A fitted model's guesses for known or invented materials.

According to ML-DFT-r2SCAN, a neutral Ca vacancy in KCaBi (space group P63/mmc) (Ca-rich) has a formation energy E_f of 2.7 eV.

At the ML-DFT-HSE06 level, a neutral vacancy on the O sublattice (V_O) in rhombohedral Ag2O6TeTi (space group R3, rhombohedral) (O-rich regime) shows a formation energy E_f of 2.1 eV.

According to ML-DFT-r2SCAN, a neutral vacancy on the O sublattice (V_O) in monoclinic NbO2 (space group C2, monoclinic) (O-rich regime) has a formation energy E_f of 5.6 eV.

At the ML-r²SCAN+rVV10 level, a neutral vacancy on the Ag sublattice (V_Ag) in tetragonal Ag2GeMgTe4 (space group I-4, tetragonal) (Ag-rich regime) shows a formation energy E_f of 0.5 eV.

According to ML-r²SCAN+rVV10, a neutral vacancy on the Sb sublattice (V_Sb) in hexagonal Sb3Sc4Si (space group P-62m, hexagonal) (Sb-rich regime) has a formation energy E_f of 2.7 eV.

At the ML-DFT-r2SCAN level, a neutral vacancy on the N sublattice (V_N) in monoclinic NS5Y6 (space group C2/m, monoclinic) (N-rich regime) shows a formation energy E_f of 4.2 eV.

According to ML-DFT-r2SCAN, a neutral Rh vacancy in CaRh3Ga2 (space group P6/mmm) (Rh-rich) has a formation energy E_f of 1.5 eV.

At the ML-DFT-r2SCAN level, a neutral vacancy on the Sr sublattice (V_Sr) in orthorhombic N4Sr3W (space group Pmn2_1, orthorhombic) (Sr-rich regime) shows a formation energy E_f of 5.3 eV.